A fitted model's guesses for materials that may not exist (not simulated directly)

Formula	Symmetry	Theory	Resistivity–mean free path product along the best axis [×10⁻¹⁶ Ω m²]
tetragonal P₂PtSi	I4/mcm	ML-DFT (r2SCAN)	26
orthorhombic Cu₅Sc	Pca2₁	ML-DFT (r2SCAN)	9
monoclinic KZrTe₄	C2/m	ML-r2SCAN+rVV10	20
tetragonal ScPt₉Ga₂	P4/mmm	ML-DFT (r2SCAN)	12
hexagonal Cr₃Sr₃SiAs₂	P6̄2m	ML-DFT (r2SCAN)	25
tetragonal Ca₂Nb₃Zn₄	I4mm	ML-DFT (r2SCAN)	15
orthorhombic BaSeMnS₃	Cmcm	ML-DFT (r2SCAN)	30
tetragonal Sr₂MnRh₃Zn₄	P4̄m2	ML-DFT (r2SCAN)	23
orthorhombic Y₂Rh₅Ga₅	Pmmm	ML-DFT (r2SCAN)	8
orthorhombic Sr₃Pt₂Zn₃	Cmcm	ML-DFT (r2SCAN)	19
trigonal Ni₂Ga₂Si	P3̄m1	ML-DFT (r2SCAN)	12
orthorhombic VMg	Pnma	ML-DFT (r2SCAN)	21
monoclinic La₅YAs₆	C2/m	ML-r2SCAN+rVV10	412
tetragonal ZnN₂	I4/mmm	ML-r2SCAN+rVV10	15
hexagonal Zr₂CoGa₃	P6₃/mmc	ML-DFT (r2SCAN)	22
monoclinic Co₂SiP	P2₁/c	ML-DFT (r2SCAN)	23
tetragonal HfMgAu₂Ga	I4̄m2	ML-DFT (r2SCAN)	12
orthorhombic Hf₆Zr₃Ti₃B₈	Amm2	ML-DFT (r2SCAN)	11
tetragonal V₂WFe	P4/mmm	ML-DFT (r2SCAN)	9
tetragonal La₅BaMg₄	P4/mmm	ML-DFT (r2SCAN)	21
tetragonal Mo₂Rh₂Au	P4/mbm	ML-DFT (r2SCAN)	8
orthorhombic HfMgNiSi₂	Imm2	ML-DFT (r2SCAN)	16
tetragonal YSc₂GeC	P4/mmm	ML-DFT (r2SCAN)	19
monoclinic Ti₃Cr₃Fe₃Ni₂W₆	C2/m	ML-DFT (r2SCAN)	16
monoclinic Y₄RuSeS₂	P2/m	ML-r2SCAN+rVV10	18
Ga3Zn4	I4/mmm	ML-DFT (r2SCAN)	6.8
rhombohedral GaNi₆Zn	R3̄	ML-DFT (r2SCAN)	10
orthorhombic Nb₃AuGa₂	Cmmm	ML-DFT (r2SCAN)	11
monoclinic Y₂Sc₃Si₂	C2/m	ML-DFT (r2SCAN)	30
HfGaCoCuNi	I4/mmm	ML-DFT (r2SCAN)	16
rhombohedral BaTi₃As₂W₆Au	R3m	ML-DFT (r2SCAN)	18
orthorhombic Na₂Gd₂₉	Imm2	ML-DFT (r2SCAN)	42